A fitted model's guesses for known or invented materials (not first-principles results):

ML-r2SCAN+rVV10 predicts that a film of orthorhombic IrGe(001) on tetragonal Sn(100), lattice match 3 has a contact potential across the interface of 0.7 eV. ML-r2SCAN+rVV10 gives a film of rhombohedral PtCoO2(01-12) on cubic AuZn(110) a contact potential across the interface of 0.2 eV. ML-r2SCAN+rVV10 gives a film of cubic YSe(100) on cubic ZrB12(100) a contact potential across the interface of -2.1 eV. ML-r2SCAN+rVV10 predicts that P4/mbm YB4(100) on Fm-3m TaN(100) has a contact potential across the interface of 0.7 eV. ML-r2SCAN+rVV10 predicts that P6/mmm BaAg5(0001) on Pmmn RuB2(100) has a contact potential across the interface of -1.4 eV. ML-r2SCAN+rVV10 gives a film of tetragonal IrO2(101) on cubic Nb3Sn(100) a contact potential across the interface of 1.8 eV. ML-r2SCAN+rVV10 gives a film of cubic Fe3O4(100) on tetragonal NbGa3(001) a contact potential across the interface of -0.1 eV. ML-r2SCAN+rVV10 gives a film of rhombohedral PtCoO2(01-12) on cubic NdZn(110) a contact potential across the interface of 1.7 eV. ML-r2SCAN+rVV10 gives a film of hexagonal Mg(0001) on tetragonal TiAlN2(001) [rock salt (100)], lattice match 2 a contact potential across the interface of 2.3 eV. ML-r2SCAN+rVV10 predicts that a film of cubic MgAg(111) on trigonal TiSe2(0001) has a contact potential across the interface of -1.9 eV. ML-r2SCAN+rVV10 gives a film of cubic NdS(100) on trigonal Ti3O(0001) a contact potential across the interface of -2.3 eV. ML-r2SCAN+rVV10 gives Im-3m Li(110) on Cmcm Pd3S(001) a contact potential across the interface of -1.4 eV. ML-r2SCAN+rVV10 predicts that a film of cubic Ni(111) on tetragonal NbTe4(100) has a contact potential across the interface of 0.2 eV. ML-r2SCAN+rVV10 gives P-62m Pd2Si(11-21) on Cmcm VB(111) a contact potential across the interface of 0.4 eV. ML-r2SCAN+rVV10 predicts that Fm-3m NiSi2(110) on I41md NbP(101) has a contact potential across the interface of 0.1 eV. ML-r2SCAN+rVV10 predicts that a film of hexagonal WC(10-10) on cubic VIr3(100) has a contact potential across the interface of 0.3 eV. ML-r2SCAN+rVV10 predicts that a film of cubic Li(100) on tetragonal Ta2B(211) has a contact potential across the interface of -1.7 eV. ML-r2SCAN+rVV10 predicts that Im-3m W(110) on Fm-3m Co2FeAl(110) has a contact potential across the interface of 0.1 eV. ML-r2SCAN+rVV10 gives a film of monoclinic Ir4Si5(001) on monoclinic TiO(201) a contact potential across the interface of 1.7 eV. ML-r2SCAN+rVV10 gives a film of tetragonal TaRu(101) on hexagonal TaB2(10-12) a contact potential across the interface of 0.5 eV. ML-r2SCAN+rVV10 gives a film of orthorhombic Cu3Al(100) on tetragonal In(101) a contact potential across the interface of 1.0 eV. ML-r2SCAN+rVV10 gives a film of cubic Au(111) on trigonal Sb2Te(0001) a contact potential across the interface of 0.9 eV. ML-r2SCAN+rVV10 predicts that Pm-3m YbPd(110) on P21/c Co2Al9(001), fit 2 has a contact potential across the interface of -1.0 eV. ML-r2SCAN+rVV10 predicts that a film of orthorhombic Ru4Si3(010) on TiSi2(001) [Cmcm], lattice match 4 has a contact potential across the interface of 0.2 eV.